Estimated by a model fitted to DFT

- rhombohedral RbHoS2(0001)/cubic Ge(100) interface: ML-r2SCAN+rVV10 W_sep 0.3 J/m^2
- hexagonal TaB2(10-11)/monoclinic MgWO4(010) interface: ML-r2SCAN+rVV10 (remark: this method failed a lab check: work of separation) W_sep 0.6 J/m^2